Estimated by a model fitted to DFT

[ML-estimated HSE06] 2H-WSe2, V_Se defect directly beside the Al_W substitutional defect: binding energy (positive if they attract) (between neutral defects) = 0.9 eV